Estimates from a network trained on simulations.

formula	functional	remark	result
LaInO3/CaZrO3 on LaAlO3(001)	an ML model of a dielectric-dependent hybrid + SOC	this method failed a lab check	VBO (LaInO3 − CaZrO3) 0.74 eV
Na0.5Ag0.5TaO3/AgNbO3 heterojunction, pseudomorphic on KTaO3(001)	an ML model of a dielectric-dependent hybrid + SOC	this method failed a lab check	VBO (Na0.5Ag0.5TaO3 − AgNbO3) -0.43 eV
SrZr0.25Ge0.75O3/K0.5Na0.5Ta0.25Nb0.75O3 heterojunction, pseudomorphic on K0.5Ag0.5TaO3(001)	an ML model of a dielectric-dependent hybrid + SOC	this method failed a lab check	VBO (SrZr0.25Ge0.75O3 − K0.5Na0.5Ta0.25Nb0.75O3) 0.05 eV
β-(Al0.375Ga0.625)2O3/β-Al0.75In0.25GaO3 heterojunction, pseudomorphic on β-Ga2O3(010)	an ML model of a dielectric-dependent hybrid + SOC	this method failed a lab check	VBO (β-Al0.75Ga1.25O3 − β-Al0.75In0.25GaO3) 0.00 eV
KTa0.25Nb0.75O3/BiLuO3 heterojunction, pseudomorphic on PbSnO3(001)	an ML model of a dielectric-dependent hybrid + SOC	this method failed a lab check	VBO (KTa0.25Nb0.75O3 − BiLuO3) -0.74 eV
LaGaO3/Ba0.5Pb0.5TiO3 on SrTiO3(001)	an ML model of a dielectric-dependent hybrid + SOC	this method failed a lab check	VBO (LaGaO3 − Ba0.5Pb0.5TiO3) -1.09 eV
Ba0.5Sr0.5TiO3/LaAl0.5Lu0.5O3 on PrScO3(001)	an ML model of a dielectric-dependent hybrid + SOC	this method failed a lab check	VBO (Ba0.5Sr0.5TiO3 − LaAl0.5Lu0.5O3) 0.16 eV
La0.5Bi0.5Sc0.5Y0.5O3/BiScO3 on SrTiO3(001)	an ML model of a dielectric-dependent hybrid + SOC	this method failed a lab check	VBO (La0.5Bi0.5Sc0.5Y0.5O3 − BiScO3) 0.01 eV
PbZr0.25Ti0.75O3/PbZrO3 heterojunction, pseudomorphic on KTaO3(001)	an ML model of a dielectric-dependent hybrid + SOC	this method failed a lab check	VBO (PbZr0.25Ti0.75O3 − PbZrO3) 0.13 eV
BaZrO3/CaHf0.5Sn0.5O3 heterojunction, pseudomorphic on SrSnO3(001)	an ML model of a dielectric-dependent hybrid + SOC	this method failed a lab check	VBO (BaZrO3 − CaHf0.5Sn0.5O3) 0.24 eV
β-(In0.125Ga0.875)2O3/β-AlIn0.25Ga0.75O3 heterojunction, pseudomorphic on β-Ga2O3(010)	an ML model of a dielectric-dependent hybrid + SOC	this method failed a lab check	VBO (β-In0.25Ga1.75O3 − β-AlIn0.25Ga0.75O3) 0.04 eV
BaZrO3/Sr0.5Pb0.5Hf0.75Ti0.25O3 heterojunction, pseudomorphic on Sr0.5Pb0.5Zr0.75Sn0.25O3(001)	an ML model of a dielectric-dependent hybrid + SOC	this method failed a lab check	VBO (BaZrO3 − Sr0.5Pb0.5Hf0.75Ti0.25O3) -1.14 eV
KTaO3/LaGa0.75Sc0.25O3 heterojunction, pseudomorphic on KTa0.25Nb0.75O3(001)	an ML model of a dielectric-dependent hybrid + SOC	this method failed a lab check	VBO (KTaO3 − LaGa0.75Sc0.25O3) -0.10 eV
BaZr0.75Sn0.25O3/KTa0.25Nb0.75O3 on KTa0.25Sb0.75O3(001)	an ML model of a dielectric-dependent hybrid + SOC	this method failed a lab check	VBO (BaZr0.75Sn0.25O3 − KTa0.25Nb0.75O3) -0.22 eV
NaSbO3/PbTi0.75Ge0.25O3 heterojunction, pseudomorphic on PrScO3(001)	an ML model of a dielectric-dependent hybrid + SOC	this method failed a lab check	VBO (NaSbO3 − PbTi0.75Ge0.25O3) -1.53 eV
Sr0.5Pb0.5HfO3/LaScO3 on PbSnO3(001)	an ML model of a dielectric-dependent hybrid + SOC	this method failed a lab check	VBO (Sr0.5Pb0.5HfO3 − LaScO3) 0.78 eV
Ca0.5Pb0.5Zr0.25Hf0.75O3/La0.5Bi0.5Sc0.5Lu0.5O3 heterojunction, pseudomorphic on CaSnO3(001)	an ML model of a dielectric-dependent hybrid + SOC	this method failed a lab check	VBO (Ca0.5Pb0.5Zr0.25Hf0.75O3 − La0.5Bi0.5Sc0.5Lu0.5O3) 0.17 eV
PbSnO3/LaScO3 heterojunction, pseudomorphic on CaTiO3(001)	an ML model of a dielectric-dependent hybrid + SOC	this method failed a lab check	VBO (PbSnO3 − LaScO3) 0.49 eV
β-Al0.25In0.25Ga1.5O3/β-Al1.5In0.25Ga0.25O3 heterojunction, pseudomorphic on β-Al0.25Ga1.75O3(010)	an ML model of a dielectric-dependent hybrid + SOC	this method failed a lab check	VBO (β-Al0.25In0.25Ga1.5O3 − β-Al1.5In0.25Ga0.25O3) 0.22 eV
β-Al1.25In0.5Ga0.25O3/β-Al1.25In0.25Ga0.5O3 heterojunction, pseudomorphic on β-Ga2O3(−201)	an ML model of a dielectric-dependent hybrid + SOC	this method failed a lab check	VBO (β-Al1.25In0.5Ga0.25O3 − β-Al1.25In0.25Ga0.5O3) 0.24 eV
β-Al0.5In0.5GaO3/β-(Al0.625Ga0.375)2O3 heterojunction, pseudomorphic on β-AlGaO3(−201)	an ML model of a dielectric-dependent hybrid + SOC	this method failed a lab check	VBO (β-Al0.5In0.5GaO3 − β-Al1.25Ga0.75O3) 0.80 eV
KNbO3/SrSn0.25Ti0.75O3 on SrTiO3(001)	an ML model of a dielectric-dependent hybrid + SOC	this method failed a lab check	VBO (KNbO3 − SrSn0.25Ti0.75O3) 0.00 eV
PbZr0.25Ti0.75O3/Ba0.5Pb0.5Hf0.25Sn0.75O3 heterojunction, pseudomorphic on KTaO3(001)	an ML model of a dielectric-dependent hybrid + SOC	this method failed a lab check	VBO (PbZr0.25Ti0.75O3 − Ba0.5Pb0.5Hf0.25Sn0.75O3) 0.76 eV
SrSn0.5Ti0.5O3/PbHf0.5Ti0.5O3 on NdGaO3(001)	an ML model of a dielectric-dependent hybrid + SOC	this method failed a lab check	VBO (SrSn0.5Ti0.5O3 − PbHf0.5Ti0.5O3) -1.46 eV